Calculated results with some random noise added

hafnon, HfSiO4, mobile interstitial C carrying total charge -2 by approximate r2SCAN → migration barrier (along [1 0 0]) 1.46 eV
ZnO in P63mc, vacancy-mediated Li_Zn (V_Zn partner) [-3], wurtzite by approximate HSE06 (remark: The guest and the vacancy have formal charges of one sign, so they may repel, and be kept together only by the definition) → migration barrier (within the (0 0 1) plane) 0.95 eV
ZrN in Fm-3m, vacancy-assisted C on N sites (with V_N), rock-salt by approximate r2SCAN → migration energy (in all three dimensions) 4.67 eV
In2O3 in Ia-3, -2 state of Si_In with a neighbouring V_In, bixbyite by approximate r2SCAN → long-range migration barrier (in all three dimensions) 1.74 eV
MoS2, N substituting S and migrating via a S vacancy in the -1 charge state, bulk 2H, unpaired electrons: 2 by approximate HSE06 → energy barrier for diffusion (excluding formation) (within the (0 0 1) plane) 2.43 eV
ZrSiO4, Ni_i^+2, zircon-type, unpaired electrons: 2 by approximate HSE06 → diffusion barrier (along [0 0 1]) 0.82 eV
HfO2, Ta on interstitial sites in the +5 charge state, polar orthorhombic by approximate HSE06 → kinetic barrier to long-range diffusion (along [0 0 1]) 2.56 eV
orthorhombic YF3, interstitially diffusing Br [+1] by approximate HSE06 → diffusion barrier (along [0 1 0]) 1.26 eV
BAs in F-43m, K_int, q = +1, zinc-blende by approximate r2SCAN → migration enthalpy (in all three dimensions) 1.06 eV
CdTe in F-43m, Sc migration by the vacancy mechanism, zinc-blende, on Cd's site, paired with a vacancy of Cd, charge -1 by approximate HSE06 → hopping barrier for long-range diffusion (in all three dimensions) 1.35 eV
zinc-blende ZnSe, H_i in the -1 charge state by approximate r2SCAN → migration energy (in all three dimensions) 0.86 eV
rutile SnO2, Ta_Sn with a neighbouring V_Sn [-3] by approximate HSE06 → migration barrier (along [0 0 1]) 3.6 eV
Ti, Mg on Ti moving with a neighbouring V_Ti, hcp by approximate r2SCAN → migration barrier (within the (0 0 1) plane) 0.91 eV
rock-salt TiC, Ag on the Ti site paired with a Ti vacancy by approximate r2SCAN (remark: The search reached its limit of time before it had tried every likely hop, so a lower path is likelier than usual; The C atoms round a vacancy of Ti can bond to each other in many ways, of which a search meets only some) → activation energy for migration (in all three dimensions) 5.97 eV
SrTiO3 in I4/mcm, Ru migration by the interstitial mechanism, tetragonal, charge +4, unpaired electrons: 2 by approximate r2SCAN (remark: The search reached its limit of time before it had tried every likely hop, so a lower path is likelier than usual; The test that the top is a first-order saddle didn't settle) → hopping barrier for long-range diffusion (in all three dimensions) 1.15 eV
Hf0.5Zr0.5O2 in hafnia's polar orthorhombic form, with Hf and Zr in alternate (001) planes, Ti(i) [+2], unpaired electrons: 2 by approximate r2SCAN (remark: r2SCAN's barrier changed by +0.37 eV from the smaller supercell to the larger, so it may not be converged in the cell's size; If the spin changes on the way, to 0 unpaired electrons, the barrier in r2SCAN could be as low as 2.49 eV; If the spin changes on the way, to 0 unpaired electrons, the barrier in HSE06 could be as low as 2.69 eV) → long-range migration barrier (along [1 0 0]) 2.28 eV
GeO2 in P3121, interstitial Pt atoms carrying total charge +2, α-quartz by approximate r2SCAN → migration barrier (along [0 0 1]) 1.18 eV
Ge, Cr atom at an interstitial site, q = +1, diamond-cubic, unpaired electrons: 5 by approximate r2SCAN → migration barrier (in all three dimensions) 0.61 eV
LiTaO3 in R3c, F migration by the vacancy mechanism, rhombohedral, on O's site, paired with a vacancy of O, charge +3 by approximate r2SCAN (remark: The guest and the vacancy have formal charges of one sign, so they may repel, and be kept together only by the definition) → long-range migration barrier (in all three dimensions) 0.81 eV
MgO in Fm-3m, K migration by the interstitial mechanism, rock-salt, charge +1 by approximate r2SCAN (remark: The lowest form's or the saddle's largest moves, in the smaller cell and then in HSE06, add up to over 0.8 Å, so HSE06's value is less sure) → migration barrier (in all three dimensions) 1.12 eV
TiO2, interstitially diffusing Pd in the +2 charge state, rutile by approximate HSE06 → kinetic barrier to long-range diffusion (along [0 0 1]) 0.55 eV
SnO, C on the O site paired with a O vacancy in charge state 0, tetragonal by approximate r2SCAN → migration enthalpy (within the (0 0 1) plane) 0.8 eV
SiC in P63mc, migration of interstitial Sb, 4H, charge +3 by approximate HSE06 → hopping barrier for long-range diffusion (within the (0 0 1) plane) 3.72 eV
BN in F-43m, +1 state of interstitial Na, zinc-blende by approximate HSE06 → migration energy (in all three dimensions) 1.88 eV
Co, vacancy-mediated Mo_Co (V_Co partner), hcp by approximate r2SCAN → migration energy (in all three dimensions) 0.67 eV
C in Fd-3m, interstitial Ru diffusion, diamond-cubic, charge 0, unpaired electrons: 2 by approximate HSE06 (remark: If the spin changes on the way, to 0 unpaired electrons, the barrier in r2SCAN could be as low as 4.01 eV; If the spin changes on the way, to 0 unpaired electrons, the barrier in HSE06 could be as low as 3.85 eV) → migration barrier (in all three dimensions) 4.77 eV
tetragonal ZrO2, Al on the Zr site paired with a Zr vacancy in charge state -5 by approximate r2SCAN (remark: The guest and the vacancy have formal charges of one sign, so they may repel, and be kept together only by the definition; With this defect the whole of the smaller supercell can distort from the tetragonal structure, and fall in r2SCAN by 0.8 eV; The lowest form's or the saddle's largest moves, in the smaller cell and then in HSE06, add up to over 0.8 Å, so HSE06's value is less sure) → migration energy (along [0 0 1]) 2.39 eV
rock-salt TiN, W on Ti moving with a neighbouring V_Ti by approximate r2SCAN → energy barrier for diffusion (excluding formation) (in all three dimensions) 4.39 eV